Surrogate-model predictions

## Ti2AlC(0001) (P6_3/mmc)/Pt3Ge(112) (I4/mcm) stack
ML-r2SCAN+rVV10 results
work of separation: 5.21 J/m²

## Pm-3m SmRh(100) on I-42d AgAlSe2(103)
ML-r2SCAN+rVV10 results
remark: this method failed a lab check: work of separation
work of separation: 2.31 J/m²